Properties predicted by machine learning for real and hypothetical materials:

| Formula | Space group | Case | Theory | Remark | Result |
|---|---|---|---|---|---|
| CdGe$_5$Te$_6$ | #156 | temp. 300 K | ML-r²SCAN | - | lattice thermal conductivity κ$_l$ in the absence of isotopic disorder 1.08 W/(m K) |
| glassy W-Hf-Ta (32 at.% Hf and 13 at.% Ta, balance W) | - | - | ML-r²SCAN | a learned potential made the glass | energy of formation ΔE$_f$ 0.26 eV per atom |
| K4HCl2F | P2/m | (016) surface | ML-r2SCAN+rVV10 | - | E$_{surf}$ 0.29 J m⁻² |
| AlNaKLiH$_2$F$_4$ | #131 | - | ML-r2SCAN+rVV10 | - | formation enthalpy -2.52 eV per atom |
| In$_{0.625}$Al$_{0.0625}$Ga$_{0.3125}$Sb/In$_{0.375}$Al$_{0.1875}$Ga$_{0.4375}$Sb interface on a (001) GaSb substrate | - | - | ML-HSE06 + SOC | this method failed a lab check | conduction band discontinuity ΔE$_c$ (positive if higher in the second layer) 0.19 eV |
| film of hexagonal Zr(10$\bar{1}$1) on tetragonal BiOF(001) | - | - | ML-r2SCAN+rVV10 with HSE06 band edges | this method failed a lab check | E$_c$ − E$_F$ at the interface 1.03 eV |
| Cu$_2$MgCa$_2$SrSi$_4$O$_{14}$ | #14 | - | ML-r²SCAN | - | effective mass of holes 16.7 m_e |
| InAs/In$_{0.6875}$Ga$_{0.3125}$P interface on a (001) InAs substrate | - | - | ML-HSE06 + SOC | this method failed a lab check | valence band discontinuity ΔE$_v$ (positive if higher in the first layer) 0.11 eV |
| Au$_4$CuPd$_7$ | #2 | Au hopping between interstitial positions, path: the easiest | ML-r2SCAN on a learned potential's paths | - | barrier height for migration 0.47 eV |
| HfMg$_3$O$_5$ | #12 | - | ML-r²SCAN | - | estimated energy gap 4.41 eV |
| NbTa$_3$N$_8$ | #10 | - | ML-r²SCAN | - | estimated energy gap 0.04 eV |
| Mg8Sn3Hg3Sb4O27 | Pna21 | - | ML-HSEsol | - | estimated energy gap 2.98 eV |